BaZn2O3 (space group Immm), Al_Zn defect / ML-r²SCAN with HSE06 band edges (remark: further charges may be stable) / transition level ε(+/0) measured from the VBM 3.15 eV
ScVO4 (space group Cmcm), Mo on V's site / ML-r²SCAN with HSE06 band edges (remark: further charges may be stable) / transition level ε(+/0) measured from the VBM 3.96 eV
TlV2S4 (space group Imm2), interstitial Tl / ML-HSE06 (remark: further charges may be stable) / transition level ε(+/0) measured from the VBM 0.95 eV
AuGeAs (space group C2), interstitial H / ML-r²SCAN with HSE06 band edges (remark: further charges may be stable) / transition level ε(+/0) measured from the VBM 0.41 eV